These calculated values have been blurred a little, so none is exact

Q: What does approximate HSE06 give for a Hf–Si defect pair (Hf_Al–Si_Al) in corundum (Al2O3)?
A: The charge-state transition level (2+/0) referenced to the VBM is 5.67 eV.